Estimates from a network trained on simulations for real and hypothetical materials (not calculations).

With ML-r2SCAN, we obtain for Zr3Ta14Pd3W9 (P1) a solar absorptance of an opaque sample of 37.3 %.